# Machine-learning estimates for real and hypothetical materials

Task: estimate the ML-r2SCAN with HSE06 band edges result for RuB₂/AlGaN₂(10-10) (remark: this method failed a lab check).
Answer: n-type SBH 1.4 eV

Task: estimate the ML-r2SCAN result for the (20-25) surface of ThHf2Co9 (space group R-3m).
Answer: specific surface energy 2.2 J m⁻²